Approximate values from a learned model for known or invented materials (not calculations)

Calculations on In2SbP (Cmc2_1, No. 36) with ML-r²SCANh yield an estimated smallest direct gap of 0.8 eV.
Calculations on a neutral S monovacancy in In2Sr2TeS3 (C2, No. 5) with ML-r2SCAN yield a ΔM_tot per vacancy of 0.00 μ_B.
Calculations on InCa3P3 (Pnma, No. 62) with ML-r²SCAN+rVV10 shifted to the HSE06 gap yield an estimated absorption onset relative to the band gap of 0.41 eV.
Calculations on SbAs3O10 (C2/c, No. 15) with ML-r²SCAN+SOC yield a hole-band spin splitting of 0.0 meV.
With ML-r²SCAN+U+rVV10 shifted to the HSE06 gap, we obtain for Mn4Co2BaO12 (P2_1/m, No. 11) an index of refraction n for 589 nm light of 2.5.
With ML-HSE06, we obtain for TiLi5P3 (C2/c, No. 15) a ρ of 1.9 g/cc.
Calculations on ZnGaCa (Imma, No. 74) with ML-r2SCAN yield a minimum Drude plasma frequency over polarization directions of 5.1 eV.
Calculations on Zr4Sn2N (I4/mmm) with ML-r2SCAN yield a Debye temperature θ_D of 262 K.
With ML-r2SCAN, we obtain for Al16C8TeS7 (I-4) a DOS-weighted average phonon frequency ω_av of 395 cm-1.
With ML-r2SCAN, we obtain for Pt5IrHf2 (Pbam, No. 55) a R(550 nm) of 53 %.
Calculations on Ti11InNi2N6 (Cmcm) with ML-r2SCAN yield a spectral extent of optical hyperbolicity of 0.00 eV.
With ML-r2SCAN, we obtain for TiY4S4 (I4/m, No. 87) an optical absorption per unit volume of a small spherical particle in water between 400 and 700 nm of 34 μm²/μm³.